These calculated values have been blurred a little, so none is exact.

The value we adopt for the approximate r²SCAN Q_d of Zn migration by the vacancy mechanism in Ru (P63/mmc, hcp, on Ru's site, paired with a vacancy of Ru) is 5.09 eV.
For diffusion of the Re_Pt-V_Pt complex in Pt, the Q_d at the approximate r²SCAN level of theory is 3.93 eV.
For diffusion of the Ti_Rh-V_Rh complex in Rh, approximate r²SCAN gives the Q_d as 4.1 eV.
The Q_d for diffusion of the Au_Ag-V_Ag complex in Ag, according to approximate r²SCAN, is about 2.30 eV.
Checked the approximate r²SCAN Q_d for diffusion of the Ru_Co-V_Co complex in Co (No. 194, hcp) and got 2.48 eV.
